Estimates, from a fitted model

For each compound: ML-estimated static dielectric constant; ML-estimated characteristic Debye temperature [kelvins]
Sr4GdB3O10: 11, 408
Mg0.5Be0.5O: 9, 991
TbTaTiS6: 40, 280
DyYO3: 17, 445
Sc3TiC3O11: 13, 520
CaScGeO4(OH) (P21/c): 11, 539
Cu2CdSi2O7: 7.4, 457
Ca6Mg3Si8Se2S23: 11, 336
Cs5HgIn2Br13: 8, 115
LiGa(SnO3)2: 13, 512
LiBiMoWO8: 30, 303
VAsO4: 9, 436
Ca2MgSi2S7 (P-421m): 11, 344
VFe2IO7 (Pc): 13, 353
Ba2Ho0.85Bi0.15TaCe0.018O6.04: 45, 395
Ca4YFe3O10: 19, 490
ZrNb2CdO8: 27, 432
Mg(BrO3)2: 6.1, 279
Yb0.97Ca0.03MnO3: 20, 453
K3Cu3HCl8O: 6.2, 196
Tl3Pb2Cl9: 24, 127
Bi2Se0.6S2.4: 90, 187
manganese tetrafluoride: 5.5, 315
CaSn2O5: 11, 462